{"formula": "RbCdCl3", "sg": "Pnma", "case": "Am on Cd's site", "xc": "ML-r²SCAN+rVV10 with HSE06 band edges", "remark": "further charges may be stable", "trap level Et − Ev (0/-1) [eV]": 4.9}
{"formula": "interface of β-AlInₓGa₁₋ₓO₃ (x = 0.25) with β-(InₓGa₁₋ₓ)₂O₃ (x = 0.125), pseudomorphic on β-Al₀.₂₅Ga₁.₇₅O₃(2̄01)", "xc": "an ML model of a dielectric-dependent hybrid with spin–orbit coupling", "remark": "this method failed a lab check", "barrier height for electrons going from β-AlIn₀.₂₅Ga₀.₇₅O₃ to β-In₀.₂₅Ga₁.₇₅O₃ [eV]": -0.7}
{"formula": "chalcopyrite MgGeP₂ (100) with a hexagonal Ti₂InN (0001) overlayer", "xc": "ML-r²SCAN+rVV10", "remark": "this method failed a lab check", "work of separation [J/m²]": 3.4}
{"formula": "non-crystalline Co₄₃Fe₈Si₂₅Y₂₄", "xc": "ML-r²SCAN", "remark": "a learned potential made the glass", "gravimetric density [g/cc]": 6.1}
{"formula": "Ag (001) bonded to Ta₃N₅ (011) (pseudobrookite structure)", "xc": "ML-r²SCAN+rVV10 with HSE06 band edges", "φBn [eV]": 0.0}
{"formula": "monolayer SnS on a CuZn (110) electrode", "xc": "ML-r²SCAN+rVV10 with HSE06 band edges", "remark": "this method failed a lab check", "φBn [eV]": 1.0}
{"formula": "Ti₂ZnGeTe₄", "sg": "No. 4", "case": "(100) surface, from the bulk band edges", "xc": "ML-r²SCAN+rVV10", "ionisation energy [eV]": 4.7}
{"formula": "CdAl3GeP5", "sg": "P21", "xc": "ML-r²SCAN", "r2SCAN high-frequency relative permittivity": 9}
{"formula": "OsPd on amorphous Al2O3", "xc": "ML-r²SCAN", "remark": "a learned potential made the glass; this method failed a lab check", "effective metal work function [eV]": 4.8}
{"formula": "WZn4", "sg": "I4/m", "xc": "ML-r²SCAN", "electrical resistivity at 300 K [μΩ-cm]": 16}
{"formula": "non-crystalline Ca₇₀La₈Ti₂₂", "xc": "ML-r²SCAN", "remark": "a learned potential made the glass; the modulus is about 15% above a fully relaxed glass's", "modulus of elasticity [GPa]": 20}
{"formula": "SrNiSiO₄", "sg": "No. 62", "xc": "ML-r²SCAN+U and HSE06", "static k value": 9}
{"formula": "SnH₂", "sg": "No. 11", "xc": "ML-r²SCAN+rVV10", "remark": "without LO-TO splitting", "highest optical phonon frequency at Γ [cm^-1]": 2284}
{"formula": "Dy₂Cu₃Ag₃Se₈", "sg": "No. 12", "xc": "ML-r²SCAN", "E_form [eV/atom]": -0.7}
{"formula": "La₀.₆Al₀.₄OxNy glass (N/(N+O) = 0.42)", "xc": "ML-r²SCAN with HSE06's shift", "remark": "a learned potential made the glass; this method failed a lab check", "estimated Tauc bandgap Eg [eV]": 3.3}
{"formula": "Au (001) bonded to Li₂CO₃ (001) (zabuyelite structure)", "xc": "ML-r²SCAN+rVV10 with HSE06 band edges", "φBn [eV]": 4.5}